Values estimated by a neural network for materials that may not exist:

Calculations on the a-HfSiO₄/crystalline Cd interface with ML-r2SCAN (remark: a learned potential made the glass; this method failed a lab check) yield an effective work function of 4.2 eV.
Calculations on MgZnAs2N4O (P63) with ML-r2SCAN yield a modulus of rigidity of 57 GPa.
Calculations on orthorhombic LiAg₄Sb (Cmmm, No. 65) with ML-r2SCAN yield a bulk resistivity at room temperature of 13 μΩ cm.
With ML-HSE06 + spin-orbit coupling, we obtain for the junction between GaAs₁₋ₓPₓ (x = 0.875) and InₓAl₁₋ₓAs (x = 0.5) (substrate: GaAs(001)) (remark: this method failed a lab check) a valence-band offset (GaAs₀.₁₂₅P₀.₈₇₅ minus In₀.₅Al₀.₅As) of -0.1 eV.
With ML-DD-r2SCANH with spin-orbit coupling, we obtain for cubic TaOsSb (F4̄3m, No. 216) a predicted bandgap of 0.9 eV.
With ML-HSE06, we obtain for Gd3MgAlS7 (P63) a predicted bandgap of 3.3 eV.
Calculations on an O-site vacancy (VO) in rhombohedral silver gallate (R3̄m, No. 166) with ML-r2SCAN with HSE06 band edges (remark: further charges may be stable) yield a (0/+) charge transition level above the VBM of 1.3 eV.
With ML-r2SCAN, we obtain for orthorhombic Ac₂InO(001) surface (Cmcm, No. 63) a specific surface energy of 0.7 J/m2.